Estimated by a model fitted to DFT

compound & theory & remark & W_sep [J/m^2] \\
\hline
orthorhombic BaZnF₄ (010)/orthorhombic CaZrO₃ (010) junction & ML-predicted r2SCAN+rVV10 & - & 0.83 \\
Fm-3m Ag(100) on I-42d CuInSe2(101) & ML-predicted r2SCAN+rVV10 & this method failed a lab check: work of separation & 1.09 \\